## Fm-3m NaCl(110) on Pm-3m LaAlO3(110)
ML-r²SCAN+rVV10 results
remark: this method failed a lab check
work of separation W_sep: 0.89 J/m²

## V2C on AlGaN2(000-1)
ML-r2SCAN results
interface energy per unit area: 1.12 J/m²

## monolayer GaSe on Ru(11-20)
ML-r²SCAN+rVV10 results
unrelaxed work of adhesion: 1.56 J/m²

## I4/mmm Gd2BiO2(001) on Pm-3m Ca3PN(100)
ML-r²SCAN+rVV10 results
remark: this method failed a lab check
work of separation W_sep: 1.63 J/m²

## AgBiRuO4 (space group P4/mmm)
ML-r²SCAN+U results
average linear thermal expansivity at T = 300 K: 8.2 ppm/K

## TiNi2Ga in contact with Ga2AsP(001)
ML-r²SCAN with HSE06 band edges results
remark: this method failed a lab check
n-type SBH: 0.89 eV

## amorphous Hf67Si26Zr7 oxynitride with 12% N
ML-r2SCAN results
remark: a learned potential made the glass
static relative permittivity εr: 15.5

## hexagonal TaSi2(10-10) on a hexagonal Hf2S(10-12) substrate
ML-r²SCAN+rVV10 results
remark: this method failed a lab check
work of separation W_sep: 4.04 J/m²

## NaCl-type NaI(100)/tetragonal SnO2(100) heterojunction, fit 3
ML-r²SCAN+rVV10 with HSE06 band edges results
VBO (film relative to the substrate): 2.17 eV

## Bi3NCl6 (space group #6)
ML-r2SCAN results
remark: without LO-TO splitting
highest Γ-point phonon frequency: 650 cm⁻¹

## (001) BeMg2As2 surface (space group #59)
ML-r²SCAN+rVV10 results
surface energy per unit area: 0.73 J/m²

## hexagonal Ru(0001)/cubic PbF2(110) interface
ML-r²SCAN+rVV10 with HSE06 band edges results
remark: this method failed a lab check
n-type SBH: 2.00 eV

## bilayer Co(OH)2
ML-r²SCAN+rVV10 results
remark: this method failed a lab check
ideal work of separation: 0.621 J/m²

## a-Si-Li-P-O (cation ratio Si:Li:P = 86:10:4)
ML-r²SCAN+rVV10 results
remark: a learned potential made the glass
formation energy E_f: -2.92 eV per atom

## (100) wurtzite-derived Zn2PN3 surface
ML-r²SCAN+rVV10 results
E_vac − E_VBM: 5.45 eV

## Pa2Ir2C (space group R-3m), (0001) surface
ML-r2SCAN results
work function: 3.84 eV

## (103) MoW4Nb5 surface (space group #123)
ML-r2SCAN results
surface energy per unit area: 3.11 J/m²

## (001) InCoLa2O6 surface (space group #2)
an ML model of the study of adsorption in HSE06 (starting from r²SCAN's structures) results
energy of adsorption of NH3 from the Heyd–Scuseria–Ernzerhof (HSE06) functional: -1.01 eV

## Pd6Cu5Ge (space group Immm)
ML-r2SCAN results
predicted bandgap energy: 0.00 eV

## ZrTaO4F (space group P2221)
ML-HSE06 results
electronic contribution to the dielectric constant: 3.91

## HgKCsGeTe4 (space group #15)
ML-r²SCAN+rVV10 results
remark: without LO-TO splitting
highest Γ-point phonon frequency: 230 cm⁻¹

## La0.5Bi0.5Sc0.75In0.25O3/LaScO3 heterostructure, strained to GdScO3 (001)
an ML model of a dielectric-dependent hybrid + SOC results
remark: this method failed a lab check
CBO (second layer relative to the first layer): 1.53 eV

## V9Sc3La6S10 (space group #164)
ML-HSE06 results
predicted bandgap energy: 0.00 eV

## amorphous SiO2/HfO2 with an oxide layer of 75% In and 25% P
ML-r2SCAN results
remark: a learned potential made the glass; this method failed a lab check; the HfO2 is largely crystalline
Vth shift: -0.190 V

## amorphous indium tungsten gallium aluminum oxide (In0.51W0.29Ga0.11Al0.09O1.935)
ML-r²SCAN+rVV10 results
remark: a learned potential made the glass
Young's modulus (Y): 81 GPa

## InZnSe2 (space group #122), neutral vacancy on the zinc sublattice (VZn), Zn-rich
ML-r²SCAN+rVV10 results
defect formation enthalpy ΔHf: 0.35 eV

## Zr in contact with diamond(110)
ML-r2SCAN results
interface energy per unit area: 2.31 J/m²

## a-IGZO (In:Ga:Zn = 61:21:18)
ML-r²SCAN+rVV10 results
remark: a learned potential made the glass
formation energy E_f: -1.79 eV per atom

## AgNbO3/SrHfO3 on NaTa0.5Sb0.5O3(001)
an ML model of a dielectric-dependent hybrid + SOC results
remark: this method failed a lab check
CBO (second layer relative to the first layer): 2.91 eV

## amorphous zinc gallium tin oxide (Zn0.56Ga0.28Sn0.16O1.3)
ML-r²SCAN+rVV10 results
remark: a learned potential made the glass
formation energy E_f: -1.74 eV per atom

## (112) MoNb4Sc4C4N5 surface (space group #47)
ML-r2SCAN results
surface energy per unit area: 1.94 J/m²

## Al8Pd2Ir (space group #12)
ML-r2SCAN results
predicted bandgap energy: 0.00 eV